| Compound | Space group | Method | Worst-axis ρ_0λ [×10⁻¹⁶ Ω m²] |
|---|---|---|---|
| NY2Si9 | P4/mmm, tetragonal | ML-r²SCAN | 26.4 |
| BaCu4O4 | P4/nbm, tetragonal | ML-r2SCAN+U | 121 |
| Y2Rh3Sb | P6_3/mmc, hexagonal | ML-r²SCAN | 36.6 |
| La2NiIr2 | Immm, orthorhombic | ML-r²SCAN | 32.9 |
| Bi2Ag5In5 | Pmmm, orthorhombic | ML-r²SCAN | 19.1 |
| BaAl2Sn2 | P6_3/mmc, hexagonal | ML-r²SCAN | 96 |
| Er5Ni2In | I4/mcm, tetragonal | ML-r²SCAN | 26.5 |
| Sc2Ir3Mn | P-3m1 | ML-r²SCAN | 20.5 |